| compound | symmetry | system | functional | remark | transition level ε(0/-) measured from the VBM [eV] |
|---|---|---|---|---|---|
| monoclinic LaBO3 | P21/m, monoclinic | Fe_O center | ML-DD-RSH-CAM | further charges may be stable | 5.6 |
| cubic Na2Se (sodium selenide) | Fm-3m, cubic | N_Se center | ML-r2SCAN+rVV10 with HSE06 band edges | further charges may be stable | 2.5 |
| KP | P212121 | Se on P's site | ML-r2SCAN with HSE06 band edges | further charges may be stable | 1.1 |
| orthorhombic CaGa2Te4 (calcium gallium telluride) | Fddd, orthorhombic | Te_Ga center | ML-HSE06 hybrid DFT | further charges may be stable | 1.0 |
| orthorhombic SiO2 | Pca21, orthorhombic | C_Si center | ML-r2SCAN with HSE06 band edges | further charges may be stable | 6.6 |
| monoclinic ZnAu2F8 (zinc gold fluoride) | P21/c, monoclinic | substitutional vanadium on the Zn site | ML-DD-RSH-CAM | further charges may be stable | 5.9 |
| trigonal WSeS | P-3m1, trigonal | As_S center | ML-r2SCAN+rVV10 with HSE06 band edges | further charges may be stable | 0.1 |
| hexagonal GaS (gallium sulfide) | P-6m2, hexagonal | Va_Ga center | ML-r2SCAN+rVV10 with HSE06 band edges | further charges may be stable | 0.3 |